AsBi2Mn2Sr2 (I4/mmm, #139)
functional: ML-r²SCAN+rVV10
G-modulus: 26.2 GPa

C5CuDy7Ir7 (Cmcm, #63), iridium hopping between interstitial positions, path: the easiest
functional: ML-r²SCAN on a learned potential's paths
activation barrier for hopping: 0.99 eV

Tl2CrCl5·4H2O (C2/c)
functional: ML-r²SCAN+U
mh*: 4.8 m_0

La (111) in contact with TiSi (001)
functional: ML-r²SCAN+rVV10
remark: this method failed a lab check
separation work: 2.47 J/m²